Learned estimates of DFT results

[ML-r2SCAN shifted to the HSE06 gap] Ho5As2O10Br in P63: Δn(589 nm) = 0.052
[ML-r2SCAN meta-GGA] cubic Ta₇CrFe₈Ga₈ in F4̄3m, #216: lowest energy among non-FM spin configurations, referenced to FM = -9 meV per magnetic atom
[ML-r2SCAN+U] tetragonal K₃NaFe₃SbO₁₂ in I4/mmm, #139: spin polarisation at the Fermi level = 94 %
[ML-r2SCAN meta-GGA] monoclinic TiBi₃Pt₂NO₉ in P2₁/c, #14: estimated bandgap volume deformation potential αV = -0.33 eV
[ML-r2SCAN+rVV10 shifted to the HSE06 gap] C7H9BrN4O2 in P-1: index of refraction at 589 nm = 1.83
[ML-r2SCAN meta-GGA] monoclinic La₃Rh₂In₄ in C2/m, #12: imaginary part of the dielectric function at 633 nm = 19.3
[ML-r2SCAN shifted to the HSE06 gap] orthorhombic K₂CdSiO₄ in Pca2₁, #29: threshold energy for direct absorption of 10 per micrometer = 5.50 eV
[ML-r2SCAN meta-GGA] trigonal La₄YSc₃Zn₄Co₃Pt in P3m1, #156: formation energy per atom including spin-orbit coupling = -0.30 eV per atom